Machine-learning estimates, not calculations

4H-SiC, Al substituting for Si paired with Cl on the C site; ML-HSE06 (remark: shallow levels aren't counted); position of the -1/-2 level above the VBM: 3.14 eV
monoclinic HfO2 (P21/c), Re on Hf's site next to Si on Hf's site; surrogate HSE06 (remark: shallow levels aren't counted); thermodynamic charge transition level (+2/+1) from the valence band: 2.89 eV